At the ML-r2SCAN meta-GGA level, Ru2SnSb3 in Pm (remark: without LO-TO splitting) shows an ω_max(Γ) of 245 1/cm.
At the ML-r²SCAN+rVV10 level, LaSc₂I₉ in P6₃/m, hexagonal (for T = 300 K) shows a kL (no isotope scattering) of 0.44 W/m-K.
According to ML-HSE06 hybrid DFT, BiSbSiO₆ in Cc, monoclinic has an ion-clamped dielectric constant of 3.97.
At the ML-r²SCAN+rVV10 with HSE06 band edges level, Imm2 SrSi6N8(100) on P4mm BaTiO3(100) shows a valence-band offset (film minus the substrate) of 1.34 eV.
At the ML-r²SCAN+rVV10 level, the Y₄AsO₂Se(111) surface in P2/m, monoclinic shows an electron work function of 2.67 eV.
At the ML model of the study of adsorption in HSE06 (starting from r²SCAN's structures) level, the Nb₂Fe₃Ge(0001) surface in R3̄m, rhombohedral shows a HSE06 adsorption energy of CO of -2.17 eV.
At the ML-r2SCAN meta-GGA level, Sc₅Mg₂Co₂Pd in P4/mbm, tetragonal shows a K0 of 72 GPa.
At the ML-r²SCAN+rVV10 level, melt-quenched amorphous Zn₃₁.₅Ga₈.₈In₆O₅₃.₇ (remark: a learned potential made the glass) shows a tensile modulus of 95 GPa.